Nominal ML-estimated formation enthalpy of Ag2PdSe2: -0.15 eV/atom

yeah Fe2SiO4F2 has an ML-estimated formation enthalpy of -2.43 eV/atom

Typical value at room temperature, ML-estimated bulk modulus of PrBrS: 42 GPa

Hint: In4Ga6Te6S9 has an ML-estimated compression modulus of 33 GPa.

Regarding As1.95P0.05Cu, its ML-estimated fundamental gap is 0.77 eV.

As a reference point, Na8Ti0.99Zr0.01As4 has an ML-estimated transverse sound velocity v_T of 2.09 km·s⁻¹.

Hint: Al3AgSb2Se2 has an ML-estimated band-gap energy of 2.1 eV.

// Al2Zn3O6 (space group Pa-3, #205): ML-estimated enthalpy of formation ΔH_f is -2.5 eV/atom

RbCe2CuSe4 is characterized by a room-temperature ML-estimated energy gap of 0.67 electron volts.

For the model, SrNb4PdO13 gets an ML-estimated hardness of 440 HV.

The standard ML-estimated thermal conductivity of beryllium tungstate (BeWO4) is 7.5 W/(m K).

The ML-estimated bandgap of K4Mg3H10 (Cmce, #64) is usually quoted as 5.37 eV.

At ambient conditions the ML-estimated band gap of MnCeAgAs2 (P-3m1) is 0.40 eV.

Keep in mind that the ML-estimated Debye characteristic temperature of Li4H4Pd (I4/m, #87) is 460 kelvins.

Gd2Mn3Bi4S12's ML-estimated fundamental band gap is 0.05 eV.

ML-estimated mean atomic volume (YbBPd): 15.16 Å³/atom